Surrogate-model predictions

At the ML-predicted HSE06 level, vacancy-assisted Te on O sites (with V_O), q = +2 in HfO2 (P21/c) (monoclinic) shows an energy barrier for diffusion (excluding formation) of 2.94 eV.

At the ML-predicted HSE06 level, the -2 state of vacancy-assisted Be on Ca sites (with V_Ca) in fluorite CaF2 shows a migration enthalpy of 1.35 eV.

At the surrogate r2SCAN level, S_i carrying total charge +2 in ZrO2 (tetragonal) shows a migration barrier of 1.34 eV.

According to ML-predicted r2SCAN, O migration by the interstitial mechanism in SiGe (F-43m) (ordered zinc-blende, charge -2) has a long-range migration barrier of 1.65 eV.

At the surrogate r2SCAN level, vacancy-mediated S_O (V_O partner) in charge state 0 in GeO2 (P42/mnm) (rutile) shows a hopping barrier for long-range diffusion of 3.62 eV.

According to ML-predicted HSE06, Cu on interstitial sites carrying total charge 0 in SiO2 (α-quartz) has a migration energy of 0.13 eV.

At the ML-predicted r2SCAN level, lutetium hopping via vacancies in TiO2 (I41/amd) (anatase, on Ti's site, paired with a vacancy of Ti, charge -5) shows a migration energy of 2.37 eV.

According to estimated HSE06, S on interstitial sites in charge state 0 in LaAlO3 (rhombohedral) has a hopping barrier for long-range diffusion of 1.33 eV.

According to ML-HSE06, migration of interstitial Te in Al2O3 (R-3c) (corundum, charge 0) has a diffusion barrier of 1.7 eV.

At the ML-estimated r2SCAN level, Pd in interstitial configuration with charge +2 in LiTaO3 (R3c) (rhombohedral) shows a hopping barrier for long-range diffusion of 1.82 eV.

At the surrogate r2SCAN level, Te-site Br with an adjacent Te vacancy in charge state +3 in ZnTe (F-43m) (zinc-blende) shows a migration enthalpy of 1.4 eV.

According to estimated r2SCAN, Bi interstitial carrying total charge +1 in MgO (rock-salt) has a diffusion barrier of 1.14 eV.

According to ML-r2SCAN, S in interstitial configuration, q = +4 in SnO2 (P42/mnm) (rutile) has a hopping barrier for long-range diffusion of 1.49 eV.

According to ML-HSE06, Nb on interstitial sites in the +1 charge state in Cu2O (Pn-3m) (cuprite) has a migration barrier of 1.04 eV.

According to surrogate r2SCAN, diffusing Co interstitials [+3] in GaN (wurtzite) has a kinetic barrier to long-range diffusion of 1.95 eV.

According to ML-estimated r2SCAN, Fe atom at an interstitial site [+1] in BeO (wurtzite) has a diffusion barrier of 1.01 eV.

At the ML-estimated r2SCAN level, Cu substituting Ga and migrating via a Ga vacancy in charge state -4 in β-Ga2O3 shows a migration energy of 1.83 eV.

According to estimated r2SCAN, H on Si moving with a neighbouring V_Si in NiSi (Pnma) (orthorhombic) has a migration barrier of 1.04 eV.

At the surrogate r2SCAN level, Ti(Si) diffusing via V(Si) in charge state -2 in SiC (F-43m) (3C) shows a migration enthalpy of 3.87 eV.

According to ML-estimated r2SCAN, migration of interstitial hydrogen in WSe2 (P63/mmc) (bulk 2H, charge -1) has a hopping barrier for long-range diffusion of 0.9 eV.

According to ML-estimated r2SCAN, the Ba interstitial in charge state +2 in Si2N2O (Cmc21) (orthorhombic) has a kinetic barrier to long-range diffusion of 1.37 eV.

According to ML-predicted r2SCAN, interstitially diffusing Fe carrying total charge +3 in Hf0.5Zr0.5O2 in hafnia's polar orthorhombic form, with Hf and Zr in alternate (001) planes has a migration enthalpy of 2.51 eV.

According to ML-r2SCAN, interstitial sulfur diffusion in Sc2O3 (Ia-3) (bixbyite, charge +2) has a rate-limiting migration barrier of 1.66 eV.

At the ML-r2SCAN level, the As interstitial carrying total charge 0 in hafnon, HfSiO4 shows a rate-limiting migration barrier of 0.57 eV.